# Neural-network predictions (not calculations)

With ML-r2SCAN with spin–orbit coupling, we obtain for LaLuF6 in P31c a band gap Eg including spin-orbit coupling (r2SCAN) of 6.74 eV. Calculations on LuSCl in Pmmn with ML-r2SCAN with spin–orbit coupling yield a band gap Eg including spin-orbit coupling (r2SCAN) of 3.20 eV.